Estimates, from a fitted model

# ML-estimated thermal conductivity [W/m·K]; ML-estimated Debye temperature [K]; ML-estimated melting temperature T_m [kelvin]; ML-estimated atomic volume [Å³]; ML-estimated bulk modulus B [GPa]
TbYbO3 is 3.38, 401, 2629, 13.67, 155
AgIn5O8 is 6.6, 367, 1822, 13.26, 160
Zn(BiTe2)2 is 0.90, 161, 875, 32.0, 33.0
BaNaTa2BO8 is 1.59, 407, 1777, 13.06, 117
Cu6SeTe3.4S1.6 is 4.27, 198, 982, 20.1, 57
CaBe(SiTe3)2 is 0.99, 185, 1002, 30.0, 28.9
Zn0.7Yb0.075Er0.015F2.3 (Fm-3m) is 2.53, 332, 902, 12.93, 52
Zr1.12Ir0.9408Rh0.0392Sb0.9 is 7.2, 291, 2099, 20.3, 158
TlSeClO3 is 0.81, 163, 574, 19.69, 21.4
Li2Si7As6O30 is 4.87, 502, 1216, 12.70, 63
Rb4TiO4 is 0.94, 211, 1098, 21.8, 34.2
Pb0.82Ge0.18Se is 0.84, 169, 1140, 28.0, 47.5
Na2ZrSO6 is 2.41, 486, 1468, 12.60, 79
MgH6C2 is 5.3, 459, 468, 9.27, 20.0
LuNbBi is 9.0, 184, 1799, 23.6, 90
Ca3SnS is 1.39, 327, 1734, 27.8, 48.3
Al0.96Mn0.04N is 48.4, 901, 2554, 10.50, 210
Zr0.72Ga0.4Ir0.98In0.9 is 6.0, 265, 1694, 18.21, 156
GaH2C2NCl4 is 1.70, 185, 397, 19.19, 9.9
Li2TiSeO6 is 2.82, 571, 1149, 10.41, 87
Sb0.25P0.75 is 6.6, 269, 937, 21.7, 37.7
LiY0.6Lu0.4F4 is 4.26, 395, 1134, 11.81, 84
SrPdF6 is 1.39, 273, 857, 13.29, 42.6
BaCS3 is 1.08, 206, 1001, 24.3, 26.2